Surrogate-model predictions for known or invented materials (not first-principles results):

Calculations on Li<sub>2</sub>CoNi<sub>5</sub> (space group Amm2) with ML-r2SCAN yield a logarithmic derivative of the magnetic moment with respect to volume of 0.62. With ML-r2SCAN, we obtain for Fe<sub>4</sub>Ir<sub>8</sub>GeB<sub>3</sub> (space group R-3m) a logarithmic derivative of the magnetic moment with respect to volume of 0.45. Calculations on Sc<sub>11</sub>Co<sub>4</sub>SnIrRh<sub>5</sub> (space group Cmcm) with ML-r2SCAN yield a logarithmic derivative of the magnetic moment with respect to volume of 1.60. With ML-r2SCAN+U, we obtain for BiNi<sub>2</sub>AlO<sub>6</sub> (space group P2<sub>1</sub>/c) a logarithmic derivative of the magnetic moment with respect to volume of 0.14. Calculations on ScTi<sub>10</sub>Co<sub>4</sub>Sb<sub>6</sub>P<sub>2</sub> (space group P4mm) with ML-r2SCAN yield a logarithmic derivative of the magnetic moment with respect to volume of 3.76. With ML-r2SCAN, we obtain for Sr3Zn2RuIn3 (space group Amm2) a logarithmic derivative of the magnetic moment with respect to volume of 2.40. Calculations on FeNi<sub>6</sub>Pt (space group P4/mmm) with ML-r2SCAN yield a logarithmic derivative of the magnetic moment with respect to volume of 0.63. Calculations on Ti12MnFeB10 (space group Immm) with ML-r2SCAN yield a logarithmic derivative of the magnetic moment with respect to volume of 3.47. Calculations on HfRu<sub>8</sub> (space group I4/mmm) with ML-r2SCAN yield a logarithmic derivative of the magnetic moment with respect to volume of 7.80. Calculations on PdCu<sub>4</sub> (space group Immm) with ML-r2SCAN yield a logarithmic derivative of the magnetic moment with respect to volume of 1.67. Calculations on CrSbP (space group C2/m) with ML-r2SCAN yield a logarithmic derivative of the magnetic moment with respect to volume of 1.26. Calculations on La<sub>2</sub>CuPdO<sub>6</sub> (space group R-3) with ML-r2SCAN+U yield a logarithmic derivative of the magnetic moment with respect to volume of 0.24.